Machine-learning estimates, not calculations

Fm-3m Rb2Te(110) on Imma Zn2SnO4(010) [spinel (110)] / ML-estimated r²SCAN+rVV10 / work of separation 0.96 J/m²
WSe2(0001) [P63/mmc] covered by CrB4(100) [Pnnm] / ML-estimated r²SCAN+rVV10 (remark: this method failed a lab check: work of separation) / work of separation 1.5 J/m²